{"formula": "trigonal V2W3Mo4", "sg": "P-3m1, #164", "xc": "ML-DFT-r2SCAN", "plasma frequency [eV]": 6.51}
{"formula": "orthorhombic Ca11VIn9Cu3", "sg": "Cmmm, #65", "xc": "ML-DFT-r2SCAN", "plasma frequency [eV]": 3.29}
{"formula": "Ba2MgIn2Ga6Cu4", "sg": "P-4m2", "xc": "ML-DFT-r2SCAN", "plasma frequency [eV]": 4.96}
{"formula": "cubic Sc3AsPb", "sg": "Pm-3m, #221", "xc": "ML-DFT-r2SCAN", "plasma frequency [eV]": 3.21}
{"formula": "ZnTl2U2Te6", "sg": "C2/m", "xc": "ML-r2SCAN+rVV10", "plasma frequency [eV]": 0.83}
{"formula": "tetragonal FeRh2Zn", "sg": "P4/mmm, #123", "xc": "ML-DFT-r2SCAN", "plasma frequency [eV]": 4.95}
{"formula": "rhombohedral HgSc2S", "sg": "R3m, #160", "xc": "ML-DFT-r2SCAN", "plasma frequency [eV]": 3.21}
{"formula": "tetragonal Fe2CoH6Pd9Rh", "sg": "P-42_1m, #113", "xc": "ML-DFT-r2SCAN", "plasma frequency [eV]": 3.95}
{"formula": "cubic ScAl2GaCu3Ni3Ge2", "sg": "F-43m, #216", "xc": "ML-DFT-r2SCAN", "plasma frequency [eV]": 5.36}
{"formula": "orthorhombic Sc2Ir3Ga9", "sg": "Cmcm, #63", "xc": "ML-DFT-r2SCAN", "plasma frequency [eV]": 3.14}
{"formula": "monoclinic MgBe2Cu3Sn6As12", "sg": "Cm, #8", "xc": "ML-r2SCAN+rVV10", "plasma frequency [eV]": 2.32}
{"formula": "hexagonal NbMoZn4", "sg": "P6_3mc, #186", "xc": "ML-DFT-r2SCAN", "plasma frequency [eV]": 2.71}
{"formula": "orthorhombic CaIrInGa", "sg": "Cmc2_1, #36", "xc": "ML-DFT-r2SCAN", "plasma frequency [eV]": 4.57}
{"formula": "tetragonal K2SrTi3Zn3Pt6", "sg": "I-4m2, #119", "xc": "ML-DFT-r2SCAN", "plasma frequency [eV]": 2.29}
{"formula": "monoclinic BaRhHfO3", "sg": "P2_1/m, #11", "xc": "ML-DFT-r2SCAN", "plasma frequency [eV]": 2.43}
{"formula": "monoclinic Mg2RhZn", "sg": "C2/m, #12", "xc": "ML-DFT-r2SCAN", "plasma frequency [eV]": 5.32}